BiFeO3 (bismuth ferrite) (Pna2_1); ML-r²SCAN+U (remark: without LO-TO splitting); ω_max(Γ): 663 1/cm
Ra2SeO5 (I4mm); ML-r2SCAN (remark: without LO-TO splitting); ω_max(Γ): 800 1/cm
Ba2Ag3F12 (P-1); ML-PBEsol+U (remark: without LO-TO splitting); ω_max(Γ): 523 1/cm
C3H11ClNOP (P-1); ML-r2SCAN (remark: without LO-TO splitting); ω_max(Γ): 3451 1/cm
ScAu3B4 (P6_3/m); ML-r2SCAN (remark: without LO-TO splitting); ω_max(Γ): 1008 1/cm
Bi2CoInS6 (P2_1/c); ML-r²SCAN+U (remark: without LO-TO splitting); ω_max(Γ): 334 1/cm
Mn2AlRuSe6 (C2/m); ML-r2SCAN (remark: without LO-TO splitting); ω_max(Γ): 293 1/cm
Sr2RuO5 (P2_1/c); ML-r2SCAN (remark: without LO-TO splitting); ω_max(Γ): 775 1/cm